Output of a DFT surrogate:

According to ML-r2SCAN with HSE06 band edges, the point defect I_i in Li6NI3 (space group Ibca, No. 73) (at the allowed chemical potentials that minimize its formation energy) (remark: further charges may be stable) has a formation energy with Fermi level in mid gap of 3.1 eV.
At the ML-r2SCAN with HSE06 band edges level, K on Ba's site in Ba2Ge (space group Pnma) (in the growth that favours it most) (remark: further charges may be stable) shows a formation energy with Fermi level in mid gap of 0.3 eV.
According to ML-r2SCAN with HSE06 band edges, the point defect O_i in Sr2Bi2O5 (strontium bismuth oxide) (space group P2_1/c, No. 14) (at the allowed chemical potentials that minimize its formation energy) (remark: further charges may be stable) has a formation energy with Fermi level in mid gap of 1.0 eV.
At the ML-r2SCAN with HSE06 band edges level, the point defect O_i in KLiMoO4 (potassium lithium molybdenum oxide) (space group Cc, No. 9) (at the allowed chemical potentials that minimize its formation energy) (remark: further charges may be stable) shows a formation energy with Fermi level in mid gap of 2.3 eV.
According to ML-r2SCAN with HSE06 band edges, the point defect V_O in huntite (CaMg3(CO3)4) (at the allowed chemical potentials that minimize its formation energy) (remark: further charges may be stable) has a formation energy with Fermi level in mid gap of 2.5 eV.
According to an ML model of the study of a defect (r2SCAN+rVV10, against HSE06's band edges), interstitial H in InSe (space group P63/mmc) (remark: further charges may be stable) has a defect's formation energy in mid-gap, under the growth that favours it of 1.7 eV.
According to an ML model of the study of a defect (r2SCAN, against HSE06's band edges), the point defect Zn_Ga in GaAl7O12 (gallium aluminum oxide) (space group R-3, No. 148) (remark: further charges may be stable) has a defect's formation energy in mid-gap, under the growth that favours it of 0.0 eV.
At the ML-r2SCAN with HSE06 band edges level, the point defect Ge_In in AgCd2InS4 (silver cadmium indium sulfide) (space group I-42m, No. 121) (at the allowed chemical potentials that minimize its formation energy) (remark: further charges may be stable) shows a formation energy with Fermi level in mid gap of 0.1 eV.
At the ML-r2SCAN with HSE06 band edges level, the point defect La_Ba in Ba2In2O5 (barium indium oxide) (space group Ima2, No. 46) (at the allowed chemical potentials that minimize its formation energy) (remark: further charges may be stable) shows a formation energy with Fermi level in mid gap of -0.7 eV.
At the ML-r2SCAN with HSE06 band edges level, the point defect C_As in CdZnSi2As4 (space group I-4, No. 82) (at the allowed chemical potentials that minimize its formation energy) (remark: further charges may be stable) shows a formation energy with Fermi level in mid gap of 1.9 eV.
According to ML-r2SCAN+rVV10 with HSE06 band edges, Se on P's site in LaP5 (space group P21/m) (in the growth that favours it most) (remark: further charges may be stable) has a formation energy with Fermi level in mid gap of 1.3 eV.
According to ML-r2SCAN with HSE06 band edges, the point defect K_Ba in Ba4Ti3O10 (barium titanium oxide) (space group Fmm2, No. 42) (at the allowed chemical potentials that minimize its formation energy) (remark: further charges may be stable) has a formation energy with Fermi level in mid gap of -0.1 eV.
According to ML-r2SCAN with HSE06 band edges, the point defect O_i in CaV4O8 (calcium vanadium oxide) (space group C2/m, No. 12) (at the allowed chemical potentials that minimize its formation energy) (remark: further charges may be stable) has a formation energy with Fermi level in mid gap of 1.6 eV.
At the ML-r2SCAN with HSE06 band edges level, the point defect Pb_Bi in half-Heusler DyNiBi (at the allowed chemical potentials that minimize its formation energy) (remark: further charges may be stable) shows a formation energy with Fermi level in mid gap of -0.2 eV.
According to an ML model of the study of a defect (r2SCAN, against HSE06's band edges), the point defect Li_Be in BeSi2CN2 (space group Cm, No. 8) (remark: further charges may be stable) has a defect's formation energy in mid-gap, under the growth that favours it of 1.1 eV.
According to an ML model of the study of a defect (r2SCAN, against HSE06's band edges, with one trapped carrier's self-interaction removed), the point defect P_Se in MgSe (magnesium selenide) (space group Fm-3m, No. 225) (remark: further charges may be stable) has a defect's formation energy in mid-gap, under the growth that favours it of 0.7 eV.